## Tm2Sb4SO14 (No. 2)
ML-r2SCAN meta-GGA results
valence-band density-of-states effective mass: 6 m₀

## Gd3MnGa5Ni4Ru (No. 123)
ML-r2SCAN meta-GGA results
C44: 65 GPa

## La2PHS (No. 119)
ML-r2SCAN meta-GGA results
me* in the ab plane: 0.4 m₀

## Ta3Nb5GaMo12 (No. 186)
ML-r2SCAN meta-GGA results
daylight transmittance of a 10 nm film: 15 %

## Li3Nb2O5 (No. 2)
ML-r²SCAN+U shifted to the HSE06 gap results
E_onset (direct absorption, α = 1/μm): 1.6 eV

## HfNiRuGa (No. 216)
ML-r2SCAN meta-GGA results
lowest volume plasmon energy Ep: 16 eV

## Ba2CaPbSeO7 (Cc)
ML-r2SCAN meta-GGA results
cv at 298 K: 0.35 J g⁻¹ K⁻¹

## Ac6As2PSe3 (No. 12)
ML-r²SCAN+rVV10 results
mean imaginary part of the interband dielectric function from 800 to 2500 nm: 3

## V3WO3 (Cmcm)
ML-r2SCAN meta-GGA results
spectral width of the hyperbolic regime: 0.19 eV

## TaSe3 (No. 11)
ML-r²SCAN+rVV10 results
absorption cross section per unit volume of a small sphere in water from 700 to 1350 nm: 5.2 μm²/μm³

## Sr6Al3NiPt2 (No. 160)
ML-r2SCAN meta-GGA results
ε2 at 3 eV excluding the intraband (Drude) term: 4.2

## Sc6NiTe5 (C2/m)
ML-r²SCAN+rVV10 results
ε2 at 2 eV excluding the intraband (Drude) term: 7